These calculated values have been blurred a little, so none is exact

crystal & system & method & result \\
\hline
wurtzite aluminum nitride & Mg-B pair (Mg_Al–B_Al) & approximate HSE06 hybrid DFT & (+1/0) thermodynamic transition level above the valence band edge -0.2 eV \\
alpha-aluminum oxide & vacancy-F pair (V_O–F_O) & approximate HSE06 hybrid DFT & pair binding energy (F_O^+1 + V_O^0 -> (F_O–V_O)^+1, isolated defects minus complex) 0.19 eV \\